{"compound": "trigonal TlRuSbO₆", "space_group": "P312, No. 149", "method": "ML-r2SCAN", "ΔHf [eV per atom]": -1.13}
{"compound": "trigonal Nb₂CTeS", "space_group": "P3m1, No. 156", "method": "ML-r2SCAN+rVV10", "ΔHf [eV per atom]": -0.84}
{"compound": "tetragonal Ni₈Ge₃SbPd₄", "space_group": "P4/mmm, No. 123", "method": "ML-PBEsol", "ΔHf [eV per atom]": -0.30}
{"compound": "monoclinic Na₄MoAl₃Bi₂Sb₁₄", "space_group": "Pc, No. 7", "method": "ML-r2SCAN+rVV10", "ΔHf [eV per atom]": -0.15}
{"compound": "monoclinic Sc₂(NH₂)F₅", "space_group": "C2, No. 5", "method": "ML-r2SCAN+U", "ΔHf [eV per atom]": -3.06}
{"compound": "tetragonal BaMg₂₈Cd₂CaO₃₂", "space_group": "I4/mmm, No. 139", "method": "ML-HSE06", "ΔHf [eV per atom]": -2.62}
{"compound": "tetragonal Ni₂RhPt", "space_group": "P4/mmm, No. 123", "method": "ML-r2SCAN", "ΔHf [eV per atom]": -0.05}
{"compound": "YPdAg2", "space_group": "I4/mmm", "method": "ML-r2SCAN", "ΔHf [eV per atom]": -0.46}
{"compound": "NaPt2Te3", "space_group": "R3c", "method": "ML-r2SCAN+rVV10", "ΔHf [eV per atom]": -0.52}
{"compound": "Ba4Au3Ge", "space_group": "Pmm2", "method": "ML-r2SCAN", "ΔHf [eV per atom]": -0.72}
{"compound": "tetragonal Ru₂ZnSi", "space_group": "P4₁, No. 76", "method": "ML-r2SCAN", "ΔHf [eV per atom]": -0.37}
{"compound": "triclinic FeH₃₃C₂₉NO₁₀", "space_group": "P-1, No. 2", "method": "ML-r2SCAN+rVV10", "ΔHf [eV per atom]": -0.30}